Surrogate-model predictions

crystal, method, remark, work of separation [J/m²]
Pt3Sn(111)/Li2SiO3(100), ML-r2SCAN+rVV10, this method failed a lab check: a work of adhesion's change between two substrates, 0.6
R-3m Pt3Te4(0001) on R3m Sb2TeSe2(0001), ML-r2SCAN+rVV10, this method failed a lab check: work of separation, 0.4
Fm-3m HoTe(100) on Ibam SiS2(010), ML-r2SCAN+rVV10, this method failed a lab check: work of separation, 0.4
Pm-3m LaSn3(110) on P-6m2 MoP(0001), ML-r2SCAN+rVV10, -, 3.3
P-3m1 Ni2In3(0001) on P63/mmc Cr2AlC(0001), ML-r2SCAN+rVV10, -, 3.3
F-43m CdS(110) on P21/m TiS3(001), ML-r2SCAN+rVV10, -, 0.3
CrO2(100) [P42/mnm] with a C(0001) [P63/mmc] overlayer, ML-r2SCAN+rVV10, -, 0.5
Sb(0001) on LiF(001) (rock salt structure), ML-r2SCAN+rVV10, this method failed a lab check: a work of adhesion's change between two substrates, 0.2